Predictions of a model fitted to DFT for possibly hypothetical materials (not simulated directly):

Calculations on amorphous (Y2O3)0.408(SiO2)0.592 with ML-hybrid DFT (HSE06) (remark: a learned potential made the glass) yield an estimated electronic band gap taking tail states into account of 5.6 eV.